* amorphous hafnium tellurium lanthanum yttrium oxide (Hf0.79Te0.11La0.08Y0.02O1.95): ML-r²SCAN+rVV10 (remark: a learned potential made the glass) Young's modulus 123 GPa
* a-TaSiON (24.7 at.% Ta, 10.6 at.% Si, 28.5 at.% O and 36.3 at.% N): ML-r²SCAN+rVV10 (remark: a learned potential made the glass) Young's modulus 143 GPa
* amorphous Ge25S63Te12: ML-r²SCAN+rVV10 (remark: a learned potential made the glass) Young's modulus 14.0 GPa
* amorphous La50Hf34Si9B7: ML-DFT-r2SCAN (remark: a learned potential made the glass; the modulus is about 15% above a fully relaxed glass's) Young's modulus 43.9 GPa
* a-IGTO (Sn:In:Ga = 43:35:22): ML-r²SCAN+rVV10 (remark: a learned potential made the glass) Young's modulus 120 GPa
* W-Al-Ni amorphous alloy (14 at.% Al and 4 at.% Ni, balance W): ML-DFT-r2SCAN (remark: a learned potential made the glass; the modulus is about 15% above a fully relaxed glass's) Young's modulus 216 GPa
* a-Zr-Si-H (28 at.% Si and 11 at.% H, balance Zr, 1.886 g/cm3): ML-r²SCAN+rVV10 (remark: a learned potential made the glass) Young's modulus 109 GPa
* amorphous Al59Zr29Hf8Y4 oxynitride with 46% N: ML-r²SCAN+rVV10 (remark: a learned potential made the glass) Young's modulus 162 GPa